Estimated by a model fitted to DFT

{"compound": "SrS(100) [Fm3̄m]/RbIO₃(112̄0) [R3m]", "method": "estimated r2SCAN+rVV10", "work per unit area to separate the interface into two free surfaces [J/m²]": 0.51}
{"compound": "NiSb(101̄1) [P6₃/mmc]/La(100) [Fm3̄m]", "method": "estimated r2SCAN+rVV10", "work per unit area to separate the interface into two free surfaces [J/m²]": 3.08}
{"compound": "HfB₂(101̄1) [P6/mmm]/KErTe₂(101̄4) [R3̄m]", "method": "estimated r2SCAN+rVV10", "remark": "this method failed a lab check: work of separation", "work per unit area to separate the interface into two free surfaces [J/m²]": 1.17}
{"compound": "R-3m Pt2Te3(0001) on P-31m InSiTe3(0001)", "method": "estimated r2SCAN+rVV10", "remark": "this method failed a lab check: work of separation", "work per unit area to separate the interface into two free surfaces [J/m²]": 0.4}
{"compound": "Pt₂Si₃(0001) [P6₃/mmc]/LiTl(110) [Pm3̄m]", "method": "estimated r2SCAN+rVV10", "work per unit area to separate the interface into two free surfaces [J/m²]": 1.91}
{"compound": "NbGa₃(001) [I4/mmm]/VB₂(101̄2) [P6/mmm]", "method": "estimated r2SCAN+rVV10", "work per unit area to separate the interface into two free surfaces [J/m²]": 3.59}
{"compound": "Nb₃Te₄(101̄0) [P6₃/m]/InAs(110) [F4̄3m]", "method": "estimated r2SCAN+rVV10", "remark": "this method failed a lab check: work of separation", "work per unit area to separate the interface into two free surfaces [J/m²]": 0.88}
{"compound": "PdGa(100) [P2₁3]/Pt(100) [Fm3̄m]", "method": "estimated r2SCAN+rVV10", "work per unit area to separate the interface into two free surfaces [J/m²]": 3.72}